Within ML-r2SCAN, Ag2AlSc5Ca (Imma) is found to have a predicted band gap of 0.0 eV.
ZrSb (Fm-3m) was studied in ML-r2SCAN, where its predicted band gap equals 0.0 eV.
Ho5ZnS8 (F-43m) was studied in ML-r2SCAN (remark: 4f levels left out), where its predicted band gap equals 0.0 eV.
C17H18N4Ba (P-1) was studied in ML-r2SCAN+rVV10, where its predicted band gap equals 2.9 eV.
NpK5Te4 (C2/m) was studied in ML-r2SCAN+rVV10, where its predicted band gap equals 1.2 eV.
Within ML-r2SCAN, TaTi7C8 (Fm-3m) is found to have a predicted band gap of 0.0 eV.
Within ML-r2SCAN, Pd4Fe11ZnTi6Sc2 (C2) is found to have a predicted band gap of 0.0 eV.
Within ML-r2SCAN, Se2RuPb (P-6m2) is found to have a predicted band gap of 0.0 eV.
Be2Ge2Te3As5 (P4/mmm) was studied in ML-r2SCAN+rVV10, where its predicted band gap equals 0.0 eV.
NiNb3 (P4/nmm) was studied in ML-PBEsol, where its predicted band gap equals 0.0 eV.
Within ML-r2SCAN, Al8ZnCu8Pd8Au7 (C2/m) is found to have a predicted band gap of 0.0 eV.
Within ML-r2SCAN, Be2B6Ir12Pd4Pt (R3m) is found to have a predicted band gap of 0.0 eV.